Estimates for ideal, clean interfaces

crystal & theory & remark & ideal work of separation [J/m^2] \\
\hline
P-6m2 WN(0001) on I4/mmm TiH2(112) & ML-estimated r²SCAN+rVV10 & - & 3.87 \\
TaN-terminated ε-Fe2N-type Ta$_2$N ($\bar{1}$2$\bar{1}$1) covered by Hf (0001) & ML-estimated r²SCAN+rVV10 & this method has passed no lab check, and failed one on pairs that react & 4.54 \\